Estimates, from a fitted model

For each compound: ML-estimated high-frequency permittivity; ML-estimated thermal conductivity κ [W/(m K)]; ML-estimated bulk modulus [GPa]
Fe0.84Cu0.16Cr2S4 (Fd-3m): 11.9 2.6 80
Cd2Si: 17.5 7.4 63
Al0.64Tl0.0065In0.1235B0.23N: 4.45 7.3 200
BaAg3Br5: 3.97 0.23 24
Mn7SbO12 (Cm): 5.6 3.7 160
Pb0.51Sn0.49Te: 39.7 1.9 40
FePH2O5: 3.34 4.5 65
Al0.7In0.3N: 4.68 20 180